Values estimated by a neural network for real and hypothetical materials (not calculations)

At the ML-r2SCAN level, MgTi₇Al₂₄GaIrPd₃ (space group P1̄) shows an absolute spin polarisation at the Fermi level of 1 %.